Calculated results with some random noise added

Formula; Space group; System; Method; Remark; Result
wurtzite GaN; -; nearest-neighbour pair of Li at a site normally held by Ga and Mg on the Ga sublattice; approximate HSE06; -; binding energy when E_F lies at the conduction band's bottom -0.64 eV
monoclinic ZrO2; P21/c; aluminum substituting for zirconium next to substitutional strontium on the zirconium sublattice; approximate HSE06; "the host may rearrange around Al_Zr–Sr_Zr(0); the host may rearrange around Al_Zr(+1); the host may rearrange around Sr_Zr(+2)"; complex binding energy with E_F at the host's own trapped hole's level 0.33 eV
monoclinic HfO2; P21/c; Sr on Hf's site next to W on Hf's site; approximate HSE06; -; thermodynamic charge transition level (-2/-3) from the valence band 5.29 eV
low quartz (SiO2); -; O monovacancy immediately neighbouring one B atom in place of a host Si atom; approximate HSE06; -; transition level below conduction band (+1/0) 3.56 eV
diamond; -; arsenic in place of one carbon atom paired with an extra, interstitial carbon atom; approximate HSE06; -; +1/0 level relative to the VBM 1.38 eV
4H-SiC; -; Ga substituting for Si immediately neighbouring one Si atom in place of a host C atom; approximate HSE06; Ga_Si–Si_C can rearrange into a lower defect; ε(0/-1) above the valence band maximum 1.21 eV
θ-Al2O3; -; complex of a N atom occupying an O site and the Al vacancy; approximate HSE06; "N_O–v_Al(-3) may not be converged; N_O–v_Al(-4) may not be converged; N_O–v_Al can rearrange into a lower defect"; -3/-4 thermodynamic level (from VBM) 4.55 eV
orthorhombic Si2N2O; -; complex of the F-on-O substitution and F substituting for O at nearest-neighbour separation; approximate HSE06; the host may rearrange around F_O(0); neutral complex dissociation energy 1.84 eV
bixbyite Y2O3; -; nearest-neighbour pair of Al on the Y sublattice and Ge substituting for Y; approximate HSE06; the host may rearrange around Al_Y–Ge_Y(+3); equilibrium binding energy at the host's own trapped hole's level 0.23 eV
wurtzite AlN; -; Sc_Al substitution next to Si in place of one Al atom; approximate HSE06; -; pair binding energy (Sc_Al(0) + Si_Al(+1) + e⁻ → Sc_Al–Si_Al(0)) 0.33 eV
β-Ga2O3; -; Be on Ga's site next to interstitial Ga; approximate HSE06; Be_Ga–Ga_i(+2) has rearranged away from the named sites; binding energy (positive if they attract) (between neutral defects) 4.9 eV
zinc-blende InP; -; Se_P-V_P pair; approximate HSE06; the host may rearrange around Se_P–v_P(0); E_B (neutral) 0.78 eV
diamond cubic Si; Fd-3m; substitutional Zn on the Si site as a nearest neighbour of B at a site normally held by Si; approximate HSE06; -; binding energy (positive if they attract) (between neutral defects) 0.15 eV
HfZrO4; Pc; first-neighbour pair formed by substitutional C on the O site and Sr occupying one Hf site, an ordered alloy; approximate HSE06; "C_O–Sr_Hf(+4) may not be converged; the host may rearrange around C_O–Sr_Hf(+2)"; E(+4/+2) − E_VBM 3.26 eV